Compound  Symmetry  Method  Remark  Result
amorphous Si89Mg11 oxynitride with 77% N  -  ML-r²SCAN+rVV10  a learned potential made the glass  volumetric mass density 2.93 g/cc
V2Mg2SeO9  P32, #145  ML-HSE06  -  estimated band-gap energy 4.26 eV